Surrogate-model predictions

h-BN [P63/mmc], nearest-neighbor pair of a F_N substitution and Cl replacing a N atom by ML-predicted HSE06 (remark: shallow levels aren't counted) -> location of ε(-1/-2) above the valence band edge 5.47 eV